amorphous Si–Te–S (45 at.% Si, 13 at.% Te and 42 at.% S)
functional: ML-r²SCAN
remark: a learned potential made the glass
εs: 7.03

amorphous B40Si37La12Al11 oxynitride with 10% N
functional: ML-r²SCAN
remark: a learned potential made the glass
εs: 6.71

amorphous SiLuOx (Si:Lu = 64:36)
functional: ML-r²SCAN
remark: a learned potential made the glass
εs: 7.31

amorphous Zn70Sn26Al4 oxide
functional: ML-r²SCAN
remark: a learned potential made the glass
εs: 13.8